Neural-network predictions for known or invented materials (not simulated directly)

[ML-r²SCAN+rVV10 and PBEsol+U] MgN2S2 (P-1): static dielectric constant ε_0 = 6.21